Throughout this document, values are a machine-learned model's estimates of what the named functional would produce, not calculations or measurements. Some random noise has been added.

For the TiCr₂/Si(111) interface with C at a site normally held by Si (remark: an idealized interface), the segregation energy (final minus initial energy as the dopant leaves the semiconductor interior for the best interface site) at the ML-DFT-r2SCAN level of theory is -0.7 eV.
For reference, the ML-DFT-r2SCAN segregation energy (best interface site versus semiconductor bulk, negative values favour pile-up) for the Pd interstitial sitting between the Zr₅Ge₃ (Mn5Si3 type) film and the Si(110) surface (remark: an idealized interface) is -2.5 eV.
Here the segregation energy (best interface site versus semiconductor bulk, negative values favour pile-up) for the Zn-on-Si substitution at the boundary between Si(111) and a film of Zr₂Si (remark: an idealized interface) is given by ML-DFT-r2SCAN as about -1.47 eV.
The table lists the ML-DFT-r2SCAN interfacial segregation energy for the a-Si₀.₆Ca₀.₄O₁.₁₆N₀.₂₉/SiGe(100) interface with the B interstitial (remark: an idealized interface; a learned potential made the glass) as about -1.02 eV.
